Neural-network predictions for real and hypothetical materials:

We ran ML-DFT-r2SCAN on Al4 C2 Cr2 Fe1 (space group I4/mmm, No. 139) (remark: probably metallic, and in good metals electrons carry most of the heat) and found that its κ<sub>min</sub> is 2.0 W m⁻¹ K⁻¹. We ran ML-DFT-r2SCAN on Nb6 Ru1 Sb2 (space group P-62m, No. 189) (remark: probably metallic, and in good metals electrons carry most of the heat) and found that its κ<sub>min</sub> is 0.9 W m⁻¹ K⁻¹. When As6 Mo1 Sn3 (space group P2<sub>1</sub>, No. 4) is calculated with ML-r2SCAN+rVV10 (remark: probably metallic, and in good metals electrons carry most of the heat), the κ<sub>min</sub> is 0.55 W m⁻¹ K⁻¹. We ran ML-DFT-r2SCAN on Cd1 Co2 Zr3 (space group P4/mmm, No. 123) (remark: probably metallic, and in good metals electrons carry most of the heat) and found that its κ<sub>min</sub> is 0.82 W m⁻¹ K⁻¹. When Ni2 Tb2 Zn1 (space group Immm, No. 71) is calculated with ML-DFT-r2SCAN (remark: probably metallic, and in good metals electrons carry most of the heat), the κ<sub>min</sub> is 0.61 W m⁻¹ K⁻¹. When Au3 Ca4 Ho3 Pd1 Zr1 (space group P6<sub>3</sub>mc, No. 186) is calculated with ML-DFT-r2SCAN (remark: probably metallic, and in good metals electrons carry most of the heat), the κ<sub>min</sub> is 0.41 W m⁻¹ K⁻¹. We ran ML-DFT-r2SCAN on O4 Sr2 Zr1 (space group Pbam, No. 55) and found that its κ<sub>min</sub> is 1.2 W m⁻¹ K⁻¹. When SrCdF4 (space group I4/mcm) is calculated with ML-DFT-r2SCAN, the κ<sub>min</sub> is 0.9 W m⁻¹ K⁻¹.